Estimates, from a fitted model

For each compound: ML-estimated linear thermal expansion coefficient [ppm/K]; ML-estimated volume per atom [Å³]
F4KN | 43.1 15.83
C4CeNi2Si2 | 7.9 11.76
YSb13 | 14.2 29.9
ErAsO4 (I41/amd) | 5.4 12.84
LuPdRu3 | 8.9 15.86
As2Ca2S8Zn | 15.3 23.0
KMo2O8Rb3 | 33.7 19.44
Zr0.33Ce0.67O2 (Fm-3m) | 10.3 12.76
Ir2Mn (I4/mmm) | 8.7 13.86
Ba0.485Ca0.01Mn0.485Co0.02SiO3 | 10.5 13.41
SnBi3.6Ga0.4Te7 | 17.4 32.7
Cl6I3Nd | 32.1 33.9
Hf3N2Sn | 8.6 14.84
Ni0.12V0.88 | 9.1 13.42
Lu0.89Yb0.11GaO3 | 7.5 11.73
W0.7V0.3 | 5.8 15.22